Approximate values from a learned model (not first-principles results):

formula & functional & remark & φBn [eV] \\
\hline
film of Pm-3m TbHg(100) on Fd-3m Y2Ti2O7(100) & ML-r²SCAN+rVV10 with HSE06 band edges & this method failed a lab check; 4f levels left out & 0.4 \\
film of Cmcm Hf3AlN(001) on I4/mmm BaO2(110) & ML-r²SCAN+rVV10 with HSE06 band edges & this method failed a lab check & 0.7 \\